| compound | theory | VBO (CaCN₂ relative to HfZrO₄) [eV] |
|---|---|---|
| rhombohedral CaCN₂(011̄2)/triclinic HfZrO₄(001) [baddeleyite (001)] interface | ML-r²SCAN+rVV10 with HSE06 band edges | 1.44 |